Estimates for ideal, clean interfaces

| crystal | functional | remark | work of separation [J m-2] |
|---|---|---|---|
| Fm-3m LaSe(100) on Pnma TiSi(110) | ML-estimated r²SCAN+rVV10 | - | 1.53 |
| Pnma NiSi(011) on Pmc21 ScAlN2(010) [wurtzite (10-10)] | ML-estimated r²SCAN+rVV10 | this method failed a lab check: work of separation | 3.52 |